Output of a DFT surrogate for possibly hypothetical materials

orthorhombic LuBr2 (100) (space group Pbca, #61)
functional: ML-r²SCAN
surface energy: 0.17 J/m2

monoclinic Ag3Zn6Al (space group P21/m, #11)
functional: ML-r²SCAN
E_form: 0.01 eV per atom

La3RhCr2Sn3 (space group P-62m)
functional: ML-r²SCAN
bulk modulus: 74 GPa

amorphous gallium-sulfur (28 at.% Ga and 72 at.% S)
functional: ML-r2SCAN+D3
remark: a learned potential made the glass
estimated electronic band gap ignoring tail states: 1.82 eV

amorphous gallium-germanium-tellurium-selenium (21 at.% Ga, 27 at.% Ge, 42 at.% Te and 10 at.% Se)
functional: ML-r²SCAN
remark: a learned potential made the glass
static relative permittivity: 20.3

β-Al1.25In0.25Ga0.5O3/β-In0.5Al1.5O3, (010) orientation, at the in-plane lattice constant of β-Ga2O3
functional: an ML model of a dielectric-dependent hybrid + spin-orbit coupling
remark: this method failed a lab check
valence band lineup (β-Al1.25In0.25Ga0.5O3 measured from β-Al1.5In0.5O3): 0.09 eV

NbVPd (space group Imma)
functional: ML-r²SCAN
estimated VBM–CBM gap: 0.00 eV

AsOF2 (space group P-1)
functional: ML-HSE06+D3
estimated VBM–CBM gap: 5.45 eV